These calculated values have been blurred a little, so none is exact.

Approximate HSE06 | Al_Si-Si_N in β-Si₃N₄ (No. 176) | metastable (-1/-2) level's depth below the conduction band minimum | about 2.3 eV
For C on Al's site next to Ga on Al's site in alpha-Al2O3 (R-3c), the metastable (-2/-3) level's depth below the conduction band minimum at the approximate HSE06 level of theory is 2.40 eV.
For the metastable (+3/+2) level's depth below the conduction band minimum of O_P-P_In in ZB InP, approximate HSE06 yields 0.5 eV.
Going by approximate HSE06, the metastable (-6/-7) level's depth below the conduction band minimum for W on Hf's site next to a vacancy of Hf in HfZrO4 (Pc, an ordered alloy) (remark: some electrons of W_Hf–v_Hf(-7) may be the host's own; W_Hf–v_Hf(-7) may not be converged; W_Hf–v_Hf can rearrange into a lower defect; a level of W_Hf–v_Hf may be missing) should be 0.37 eV.
The metastable (-1/-2) level's depth below the conduction band minimum for In_Sn-V_Sn in alpha-SnO, according to approximate HSE06, is about 0.82 eV.
What does approximate HSE06 give for the metastable (+2/+1) level's depth below the conduction band minimum of Ge_Al-Ge_Al in wurtzite AlN? 1.03 eV.
Next is F_O-Mg_Zr in m-ZrO₂, where approximate HSE06 puts the metastable (0/-1) level's depth below the conduction band minimum at 5.0 eV.
At the approximate HSE06 level, the metastable (0/-1) level's depth below the conduction band minimum for Mg_Ti-Nb_Ti in tetragonal SrTiO₃ (remark: sensitive to the host's soft mode; the perfect host can distort, which the reference lacks) is 3.03 eV.
For a system consisting of V_O-Hᵢ in hexagonal La₂O₃ (No. 164) (remark: the atom fills the vacancy), the approximate HSE06 metastable (+1/0) level's depth below the conduction band minimum is about 0.70 eV.
Within approximate HSE06, the metastable (0/-1) level's depth below the conduction band minimum for F on O's site in wurtzite BeO (P63mc) comes to 2.19 eV.
For N_O-Hᵢ in wurtzite ZnO (No. 186) (remark: N_O–H_i(+4) may not be converged), the metastable (+4/+3) level's depth below the conduction band minimum at the approximate HSE06 level of theory is about 2.0 eV.
